# Values estimated by a neural network for possibly hypothetical materials (not simulated directly)

At the ML-r2SCAN+rVV10 level, a-Si32.7Zn1O66.3 (remark: a learned potential made the glass) shows a mean cation coordination number of 3.98.
According to ML-r2SCAN+rVV10, a-Si30.1Ca2.8B1.7O65.5 (remark: a learned potential made the glass) has a mean cation coordination number of 4.07.
At the ML-r2SCAN+rVV10 level, a-Al16.6Y15.5Hf6.6O61.3 (remark: a learned potential made the glass) shows a mean cation coordination number of 5.60.
At the ML-r2SCAN+rVV10 level, amorphous Hf82Si18 oxide (remark: a learned potential made the glass) shows a mean cation coordination number of 5.93.
At the ML-r2SCAN+rVV10 level, a-Al23.7Zn12.9Si5O58.4 (remark: a learned potential made the glass) shows a mean cation coordination number of 4.33.
According to ML-r2SCAN+rVV10, amorphous Si65Ni35 oxide (remark: a learned potential made the glass) has a mean cation coordination number of 4.10.
At the ML-r2SCAN+rVV10 level, a-Zn26.6Zr15.6O57.8 (remark: a learned potential made the glass) shows a mean cation coordination number of 5.03.
At the ML-r2SCAN+rVV10 level, a-Si–Zr–Mg–O–N (30.1 at.% Si, 6 at.% Zr, 1.5 at.% Mg, 39.9 at.% O and 22.5 at.% N) (remark: a learned potential made the glass) shows a mean cation coordination number of 4.28.
According to ML-r2SCAN+rVV10, a-La32.6Ti6.2O61.2 (remark: a learned potential made the glass) has a mean cation coordination number of 6.41.
According to ML-r2SCAN+rVV10, a-Ti13.7Ta13.7Hf3.7O68.9 (remark: a learned potential made the glass) has a mean cation coordination number of 5.72.
According to ML-r2SCAN+rVV10, a-Hf29La2.4Si2.4O66.3 (remark: a learned potential made the glass) has a mean cation coordination number of 6.29.
According to ML-r2SCAN+rVV10, amorphous Y54Te46 oxide (remark: a learned potential made the glass) has a mean cation coordination number of 5.37.
According to ML-r2SCAN+rVV10, a-Ti–Zr–O–N (34.3 at.% Ti, 4.7 at.% Zr, 26.8 at.% O and 34.1 at.% N) (remark: a learned potential made the glass) has a mean cation coordination number of 5.35.
At the ML-r2SCAN+rVV10 level, amorphous Si56Ga28Nb16 oxide (remark: a learned potential made the glass) shows a mean cation coordination number of 4.21.
According to ML-r2SCAN+rVV10, a-Al18.6Y14.4Ge5.8O61.2 (remark: a learned potential made the glass) has a mean cation coordination number of 5.24.
According to ML-r2SCAN+rVV10, a-Sn20.5Zn7.9Hf4.7Si2.9O64 (remark: a learned potential made the glass) has a mean cation coordination number of 5.48.
At the ML-r2SCAN+rVV10 level, a-La11.2Ta8.1Ti7.4Hf7.1O66.2 (remark: a learned potential made the glass) shows a mean cation coordination number of 6.40.
At the ML-r2SCAN+rVV10 level, a-Ta16.7La13.8Hf2.3O67.2 (remark: a learned potential made the glass) shows a mean cation coordination number of 6.55.
At the ML-r2SCAN+rVV10 level, a-Hf–Y–O–N (23.4 at.% Hf, 13.2 at.% Y, 57.1 at.% O and 6.3 at.% N) (remark: a learned potential made the glass) shows a mean cation coordination number of 6.27.
According to ML-r2SCAN+rVV10, amorphous Al66Sr22Zn12 oxide (remark: a learned potential made the glass) has a mean cation coordination number of 4.79.
According to ML-r2SCAN+rVV10, amorphous Cr82Si10Al8 oxynitride with 50% N (remark: a learned potential made the glass) has a mean cation coordination number of 4.63.
According to ML-r2SCAN+rVV10, amorphous Hf49Ba23Sr22Si6 oxide (remark: a learned potential made the glass) has a mean cation coordination number of 6.14.
According to ML-r2SCAN+rVV10, a-Si29.6Na7.4O63 (remark: a learned potential made the glass) has a mean cation coordination number of 4.20.
According to ML-r2SCAN+rVV10, a-Si15.8La13.3Lu7.7O63.2 (remark: a learned potential made the glass) has a mean cation coordination number of 5.61.